CsRbKSb (#164); ML-r2SCAN+rVV10; electron effective mass m*: 0.191 m_e
BeInGeN3 (Pn-3m); ML-r2SCAN meta-GGA; electron effective mass m*: 0.231 m_e
C13H17ClN2O (P-1); ML-r2SCAN+rVV10; electron effective mass m*: 6.5 m_e
Mg13ZrAs3N7 (#70); ML-r2SCAN, without spin-orbit coupling, over all directions; electron effective mass m*: 0.274 m_e